Estimates, from a fitted model

compound | ML-estimated volume per atom [Å³/atom]
K2CdB4H20N4: 10.3
Pb2CaSO6: 15.3
CuAsH5O5: 9.6
Cs3Zr7WCl20: 27
Fe4Zn3Ge3SeO12: 13.7
LiAlAg16Cl12O4F24: 17.1
LiPd7: 14.4
Ti(RhGe)6: 14.8
Ba3ScCS3F7 (#63): 19.4
BaNaSbO3: 18.2
NaBi2CoO5: 14.2
FeBP2H9C2O7 (#2): 9.3
YTlGeTe4: 32
HoAl4: 19.2
K2AgAsH5O4: 13.1
AgSnTe2 (P-3m1): 28
Zr5SnSb3: 22
CaTi0.98Mn0.02O3: 11.2
Ni2O2Sb: 13.0
RbLi8Ga3Sb6: 23
LiCoGe2O6: 10.7
Ca3H6Ge2O10: 10.7
Nd2Ni2PtC: 17.1
PbZr0.1Ti0.9O3: 13.0